These calculated values have been blurred a little, so none is exact

compound	symmetry	system	theory	0/-2 level relative to the VBM [eV]
monoclinic ZrO2	P21/c	Al_Zr-H_i complex	approximate HSE06	4.9